Machine-learning estimates, not calculations

formula; symmetry; system; functional; result
monoclinic HfO2; P21/c; nearest-neighbor pair of a Zr_Hf substitution and substitutional Cu on the Hf sublattice; ML-predicted HSE06; binding energy (positive if they attract) (Cu_Hf(-2) + Zr_Hf(0) → Cu_Hf–Zr_Hf(-2)) 0.1 eV
beta-Ga2O3; C2/m; K interstitial as a nearest neighbour of substitutional Fe on the Ga site; ML-estimated HSE06; fixed-charge binding energy (q = 0) 0.7 eV